Estimated by a model fitted to DFT

marcasite-type NiSb<sub>2</sub>(010) grown on bcc Na(111) by ML-predicted r2SCAN+rVV10 -> work of separation 1.45 J m⁻²